Pm-3m NbRh3(110) on I4/mmm BaO2(110)
functional: ML-r²SCAN+rVV10
remark: this method failed a lab check
interface separation energy: 3.1 J/m2

hexagonal Si3N4(0001) covered by trigonal Sb2Te(0001), lattice match 2
functional: ML-r²SCAN+rVV10
remark: this method failed a lab check
interface separation energy: 1.0 J/m2

C2/m Ga2O3(100) on P-3m1 Hf2N2S(01-11)
functional: ML-r²SCAN+rVV10
remark: this method failed a lab check
interface separation energy: 1.3 J/m2

hexagonal Ti5Si3(10-10) covered by hexagonal NiSb(10-10)
functional: ML-r²SCAN+rVV10
remark: this method failed a lab check
interface separation energy: 2.9 J/m2

R-3m PtCoO2(0001) on R-3m SmSI(0001)
functional: ML-r²SCAN+rVV10
remark: this method failed a lab check
interface separation energy: 1.1 J/m2

rhombohedral Ga2O3(0001) covered by rhombohedral MgB9N(0001)
functional: ML-r²SCAN+rVV10
remark: this method failed a lab check
interface separation energy: 1.9 J/m2

hexagonal La(0001) covered by tetragonal Ir3Si(101)
functional: ML-r²SCAN+rVV10
remark: this method failed a lab check
interface separation energy: 4.1 J/m2

tetragonal BaNb4O6(001) covered by rutile RuO2(110)
functional: ML-r²SCAN+rVV10
remark: this method failed a lab check
interface separation energy: 2.2 J/m2

orthorhombic La2TiO5(001) covered by β-Mo2N(001), lattice match 2
functional: ML-r²SCAN+rVV10
remark: this method failed a lab check
interface separation energy: 1.7 J/m2

scheelite-type SrZnF4(001) covered by hexagonal Nd(0001)
functional: ML-r²SCAN+rVV10
remark: this method failed a lab check
interface separation energy: 1.8 J/m2

tetragonal Ba3In2O6(001) covered by orthorhombic SrZnO2(101)
functional: ML-r²SCAN+rVV10
remark: this method failed a lab check
interface separation energy: 1.3 J/m2

R-3m Bi(01-12) on Fd-3m ZnGa2O4(100), fit 2
functional: ML-r²SCAN+rVV10
remark: this method failed a lab check
interface separation energy: 0.8 J/m2

tetragonal AgIn5Se8(001) covered by InSe(0001) (P-6m2), lattice match 2
functional: ML-r²SCAN+rVV10
remark: this method failed a lab check
interface separation energy: 0.3 J/m2

trigonal CaMg2N2(0001) covered by tetragonal HgI2(001)
functional: ML-r²SCAN+rVV10
remark: this method failed a lab check
interface separation energy: 0.4 J/m2

rhombohedral YOF(0001) covered by rhombohedral La4Ti3O12(0001)
functional: ML-r²SCAN+rVV10
remark: this method failed a lab check
interface separation energy: 0.7 J/m2

cubic NbRuSb(100) covered by body-centered tetragonal In(101)
functional: ML-r²SCAN+rVV10
remark: this method failed a lab check
interface separation energy: 2.1 J/m2